According to ML-r2SCAN meta-GGA, C₁₄H₈O₃ [C2/c] has an optical dielectric constant of 3.34.

At the ML-HSE06 hybrid DFT level, K2PtSe2 [Immm] shows an optical dielectric constant of 5.25.

According to ML-HSE06 hybrid DFT, silver(I) selenate [Pmc2₁] has an optical dielectric constant of 3.43.

At the ML-r2SCAN meta-GGA level, B4O3N2 [P1] shows a r2SCAN electronic dielectric constant of 2.90.

According to ML-r²SCANh, magnesium lead oxide (Mg₃PbO₄) [R-3c] has an optical dielectric constant of 4.56.

According to ML-r2SCAN meta-GGA, lutetium uranium selenide (Lu₆USe₁₂) [R-3] has an optical dielectric constant of 7.77.

According to ML-r²SCAN+U and HSE06, sodium beryllium iron oxide (Na₆BeFe₅O₁₂) [C2] has an optical dielectric constant of 4.12.

At the ML-HSE06, on the structure from r²SCAN+U level, cesium neptunium osmium oxide (CsNpOsO₆) [Imma] shows an optical dielectric constant of 6.13.